These calculated values have been blurred a little, so none is exact.

This section concerns Zr in Ir at 750 K, whose free energy of segregation to grain boundaries in approximate r²SCAN is -0.7 eV.
The entry for rhodium in palladium at 900 K records the approximate r²SCAN free energy of segregation to grain boundaries as -0.12 eV.
Approximate r²SCAN predicts the free energy of segregation to grain boundaries for Li in Au at 500 K to be about -0.14 eV.
Question: For O in Pd at 750 K, what is the free energy of segregation to grain boundaries in approximate r²SCAN? Answer: about -0.53 eV.
The approximate r²SCAN free energy of segregation to grain boundaries for zinc in palladium at 900 K is about -0.3 eV.
Based on approximate r²SCAN, the free energy of segregation to grain boundaries for Y in Rh at 850 K is estimated at -1.3 eV.
